Task: estimate the ML-r2SCAN+rVV10 result for monolayer PtTe2 on Sn(101).
Answer: work per unit area to rigidly separate the interface 0.53 J/m²

Q: What does ML-r2SCAN+rVV10 give for ZrSe2 monolayer in contact with Ir(100)?
A: The work per unit area to rigidly separate the interface is 1.80 J/m².

Q: What does ML-r2SCAN+rVV10 give for monolayer MoS2 on Hf(0001)?
A: The work per unit area to rigidly separate the interface is 3.23 J/m².

Task: estimate the ML-r2SCAN+rVV10 result for arsenene monolayer in contact with Ga(010).
Answer: work per unit area to rigidly separate the interface 0.92 J/m²

Task: estimate the ML-r2SCAN+rVV10 result for monolayer Bi2Te3 on In(001).
Answer: work per unit area to rigidly separate the interface 0.42 J/m²

Q: What does ML-r2SCAN+rVV10 give for monolayer PdSe2 on Os(0001)?
A: The work per unit area to rigidly separate the interface is 3.63 J/m².

Q: What does ML-r2SCAN+rVV10 give for PtSe2 monolayer in contact with Ag(111)?
A: The work per unit area to rigidly separate the interface is 0.90 J/m².

Task: estimate the ML-r2SCAN+rVV10 result for ZrS2 monolayer in contact with ZrSiS.
Answer: work per unit area to rigidly separate the interface 0.27 J/m²